# Surrogate-model predictions (not first-principles results)

Mn$_{2}$Al$_{2}$FeCo (P$\bar{1}$)
functional: ML-r2SCAN
unscreened Drude plasma frequency ħω_p: 2.74 eV